Rough figures, taken from calculations and perturbed at random

Formula & System & Functional & E$_{bind}$ (positive means attraction) for As$_{N}^{0}$ + Fe$_{Ga}^{0}$ -> (As$_{N}$-Fe$_{Ga}$)$^{0}$ [eV] \\
\hline
gallium nitride GaN & complex of an As-for-N substitution and a Fe-for-Ga substitution (AsN–FeGa) & approximate HSE06 hybrid DFT & 0.41 \\